## Ta3WMn2 intermetallic (No. 123)
ML-r2SCAN results
interband ε2 (0.5 eV): 36.6